Approximate values from a learned model for real and hypothetical materials (not simulated directly).

compound; space group; system; theory; remark; result
AuAl2(111) contact to 1L-PtS2; -; -; ML-r²SCAN+rVV10; -; work of separation without relaxation 1.14 J/m^2
Cs2Ba2SrAgPd; C222; -; ML-r²SCAN; -; resistivity ρ at 300 K 41.2 μΩ·cm
Mg3Pt6Ga2Bi; I4/mmm; -; ML-r²SCAN; -; formation enthalpy -0.68 eV atom⁻¹
non-crystalline Si5Sb11Te77S7; -; -; ML-HSE; a learned potential made the glass; predicted E_g (without band tails) 1.24 eV
CaMgP2O7; P-1; Li on Ca's site; ML-r²SCAN with HSE06 band edges; further charges may be stable; (0/-) level relative to the valence band maximum 1.82 eV
MgSiN2; I-42d; at 300 K; ML-r²SCAN; -; κ_L (isotopically pure) 68 W m⁻¹ K⁻¹
P2Te3O11; P21/c; -; ML-r²SCAN; -; elastic shear modulus 26.7 GPa
(100) InCl surface; P-43m; -; ML-r²SCAN; -; ionization potential (IP) 5.01 eV
Ni9Pd8Pt4Rh3; Amm2; -; ML-r²SCAN; -; elastic shear modulus 78 GPa
non-crystalline 46.4Sc2O3·16.1Y2O3·16.1La2O3·21.4SiO2; -; -; an ML model of a learned potential; -; mass density ρ_m 4.49 g/cm^3
amorphous Sn76Si14Ta5Ga5 oxide; -; -; ML-r²SCAN+rVV10; a learned potential made the glass; E 113 GPa
cubic NaCl(110) on a monazite-type LaVO4(001) substrate; -; -; ML-r²SCAN+rVV10 with HSE06 band edges; -; hole barrier from NaCl into LaVO4 0.41 eV
LiAgMgBr4; Imma; -; ML-HSE; -; predicted E_g 4.13 eV
Si3As2S3; Cmc21; -; ML-r²SCANh; -; predicted E_g 2.54 eV
MoAuGe; Fdd2; -; ML-r²SCAN; -; formation enthalpy 0.08 eV atom⁻¹
Ag2Li6PtO6; R-3; -; ML-r²SCAN; -; hole mass 2.59 m_0